Machine-learning estimates, not calculations

Task: estimate the surrogate r2SCAN+rVV10 result for cubic Fe (110) on top of tetragonal V5Si3 (110).
Answer: W_sep 5.33 J/m^2

Task: estimate the surrogate r2SCAN+rVV10 result for cubic Pd (100) on top of cubic LaCd (110).
Answer: W_sep 4.07 J/m^2